Estimates, from a fitted model

Each compound, then its ML-estimated melting point [K]
SrTi 1100
RbSr2CuF7 1300
Ir₂Pd 2200
AsO₃Sr 1400
Ag₁₇La₂ 1200
I₇O₇Re₃ 670
Ce₅Ru₃Te₂ 1500
Cl₁₃CsSe₃ 400